# Approximate values from a learned model

Q: What does ML-r2SCAN+rVV10 give for a (10-14)-oriented surface of AsC2N3 in R3, rhombohedral?
A: The ionisation energy is 6.6 eV.

Task: estimate the ML-r2SCAN+rVV10 result for HgNbSe3 in P1, triclinic.
Answer: estimated E_gap 0.0 eV

Q: What does ML-r2SCAN meta-GGA give for BiNi7S16 in R-3?
A: The estimated E_gap is 0.0 eV.

Q: What does ML-r2SCAN meta-GGA give for SnSe in P42/m?
A: The static ε_r is 17.

Task: estimate the ML-evGW0 result for ZnAlAsS in R3m, rhombohedral.
Answer: estimated E_gap 2.8 eV

Q: What does ML-r2SCAN meta-GGA give for the (100) surface of Th6In2N in Fm-3m?
A: The surface energy γ is 1.1 J m⁻².

Q: What does ML-r2SCAN meta-GGA give for La3CrO6 in Cmc21, orthorhombic (remark: without LO-TO splitting)?
A: The highest Γ-point phonon frequency is 645 cm⁻¹.

Task: estimate the ML-r2SCAN meta-GGA result for ordered Hf2.5Ti2.5AgRu4 in P4/mmm, tetragonal.
Answer: unscreened plasma frequency 3.2 eV

Q: What does ML-r2SCAN meta-GGA give for crystalline Mn3Rh on amorphous HfO2 with 7 O/nm² between them (remark: a learned potential made the glass)?
A: The work of adhesion W_ad for rigid separation is 2.5 J m⁻².

Q: What does ML-GW (G0W0 from r2SCAN) give for K4CaP14 in P42/mbc?
A: The estimated E_gap is 3.3 eV.

Task: estimate the ML-r2SCAN meta-GGA result for Ti in the Ru matrix (T = 900 K).
Answer: grain boundary segregation free energy -0.3 eV

Task: estimate the ML-HSE06 with spin–orbit coupling result for the interface of Ge0.4375Si0.5625 with Si0.28125Ge0.59375Sn0.125, pseudomorphic on Ge(110) (remark: this method failed a lab check).
Answer: conduction band step from Si0.5625Ge0.4375 to Si0.28125Ge0.59375Sn0.125 0.1 eV

Q: What does ML-HSE06 hybrid DFT give for Si5Sn2P12Se8S in C2, monoclinic?
A: The estimated E_gap is 1.7 eV.

Task: estimate the ML-r2SCAN meta-GGA result for barium orthotellurate (Ba3TeO6) in I-4, tetragonal (at 300 K).
Answer: k_L (no isotope scattering) 1.0 W/(m K)

Q: What does ML-r2SCAN meta-GGA give for SbNbSe2 in R-3m, rhombohedral?
A: The ΔE_f is -0.6 eV per atom.

Q: What does ML-r2SCAN+U give for GdMo5O8 in P21/c (at 300 K)?
A: The k_L (no isotope scattering) is 7 W/(m K).

Task: estimate the ML-r2SCAN meta-GGA result for Sr3As2S6 in P21/c, monoclinic.
Answer: average linear thermal expansivity at T = 300 K 18 10⁻⁶/K

Task: estimate the ML-r2SCAN+U result for Dy2Mn4TeO11 in P63cm, hexagonal.
Answer: bulk modulus 158 GPa

Q: What does ML-r2SCAN meta-GGA give for Tl3La(AsO4)2 in C2/m, monoclinic?
A: The hole eff. mass is 2.2 m₀.

Task: estimate the ML-r2SCAN meta-GGA result for ordered In0.5GaAl0.5O3 in P2/m, monoclinic.
Answer: ΔE_f -2.3 eV per atom

Task: estimate the ML-r2SCAN+U+rVV10 result for NiGeBi3 in Pmm2, orthorhombic.
Answer: ΔE_f 0.0 eV per atom

Task: estimate the ML-r2SCAN+D3 result for amorphous As30Sb8Se62 (remark: a learned potential made the glass).
Answer: E_form 0.0 eV per atom

Q: What does ML-r2SCAN meta-GGA give for Co2RhSe4 in P-1, triclinic?
A: The unscreened plasma frequency is 1.7 eV.

Task: estimate the ML-r2SCAN on a learned potential's paths result for Ba_i diffusion in barium metagermanate (BaGeO3) in P4mm, tetragonal (ion charge: 2, path: the easiest).
Answer: migration energy 0.4 eV

Task: estimate the ML-r2SCAN meta-GGA result for ordered Ba0.5Sr1.5NF in Aem2, orthorhombic.
Answer: m_e* 0.5 m₀

Q: What does an ML model of a dielectric-dependent hybrid with spin–orbit coupling give for the interface of β-Al1.25In0.5Ga0.25O3 with β-Ga1.5Al0.5O3, pseudomorphic on β-Al1.25In0.25Ga0.5O3(−201) (remark: this method failed a lab check)?
A: The valence band step from β-Al0.5Ga1.5O3 to β-Al1.25In0.5Ga0.25O3 is 0.2 eV.

Task: estimate the ML-r2SCAN meta-GGA result for Zr3Be2N4 in Fm-3m.
Answer: average linear thermal expansivity at T = 300 K 7 10⁻⁶/K

Task: estimate the ML-r2SCAN+rVV10 result for a (010)-oriented surface of monopotassium sulfate (KHSO4) in P21/c, monoclinic (from the bulk band edges).
Answer: ionisation energy 7.5 eV

Q: What does ML-DD-RSH-CAM give for Ti at the Nb position in niobium(V) fluoride (NbF5) in I4/m, tetragonal (remark: further charges may be stable)?
A: The (0/-) defect level above the top of the valence band is 5.1 eV.

Task: estimate the ML-r2SCAN meta-GGA result for Zr5Si3 on c-BN(001).
Answer: interfacial energy γ 3.4 J m⁻²

Q: What does ML-r2SCAN+rVV10 give for Sr(001) on Sr2TiO4(001) (K2NiF4 structure) (remark: this method failed a lab check)?
A: The ideal work of separation (W_sep) is 1.0 J m⁻².

Task: estimate the ML-r2SCAN+rVV10 result for ordered Mg0.5Hg2.5As2 in I41/a, tetragonal.
Answer: shear modulus 15 GPa